Learned estimates of DFT results for known or invented materials (not calculations).

When YBi3Se6 [Fdd2, no. 43] is calculated with ML-r2SCAN+rVV10, the predicted bandgap energy is 1.2 eV.
When a Pd(111) contact to ML GaSe is calculated with ML-r2SCAN+rVV10, the work per unit area to rigidly separate the interface is 1.1 J/m2.
When a S dopant on a Se site in MgSe2 [Pa-3, no. 205] is calculated with ML-DD-RSH-CAM (remark: further charges may be stable), the (0/−) thermodynamic transition level above the valence band edge is 2.6 eV.
When Si0.6Y0.4O0.976N0.549 glass is calculated with ML-DFT-HSE06 (remark: a learned potential made the glass), the predicted electronic band gap taking tail states into account is 4.4 eV.
When a S dopant on a F site in SrYF5 [C2/c, no. 15] is calculated with ML-DFT-HSE06 (remark: further charges may be stable), the (+/0) thermodynamic transition level above the valence band edge is 3.9 eV.
We ran ML-r2SCAN+rVV10 on rhombohedral RbYS2(10-11) on an orthorhombic Ca3SiO(001) substrate (remark: this method failed a lab check) and found that its work of separation W_sep is 0.7 J/m2.
We ran ML-DD-RSH-CAM on a vacancy on the Se sublattice in LiGa2AsSe2 [P3121, no. 152] (remark: further charges may be stable) and found that its (0/−) thermodynamic transition level above the valence band edge is 2.0 eV.
We ran ML-DFT-r2SCAN on NaAlB2O5 [P-1, no. 2] and found that its shear modulus is 29 GPa.